# Learned estimates of DFT results for possibly hypothetical materials (not first-principles results)

According to ML-r2SCAN meta-GGA, the (011) facet of orthorhombic VMn2B4 in Immm has a work function Φ of 4.24 eV.
According to ML-r²SCAN+rVV10 with HSE06 band edges, Fm-3m NaBr(100) on Pm-3m CsPbBr3(110) has a valence band offset of NaBr with respect to CsPbBr3 of -1.84 eV.
According to ML-r²SCAN+rVV10, amorphous Ge51Ga42Zn7 oxide (remark: a learned potential made the glass) has a ΔEf of -1.81 eV per atom.
At the ML-r²SCAN+rVV10 with HSE06 band edges level, nickel monoaluminide (110)/calcium metaantimonate (11-20) (remark: this method failed a lab check) shows an n-type barrier height of 0.71 eV.